Estimates, from a fitted model

For each compound: ML-estimated Debye temperature [K]; ML-estimated Hill shear modulus [GPa]; ML-estimated Young's modulus [GPa]
Al1 Eu1 V1 is 264, 33.7, 80
Cu1 Ga2 S2 is 297, 30.5, 79
B1 C1 Ni1 Y1 is 528, 81, 211
RbRu2O6 is 307, 42.4, 113
Ce5 La2 Si7 is 287, 41.5, 105
Ba2 Ca2 Ni1 O2 Se2 is 248, 29.8, 77
Zr2SnSe3S3 is 228, 22.5, 54
Ir1 Ni3 is 395, 97, 260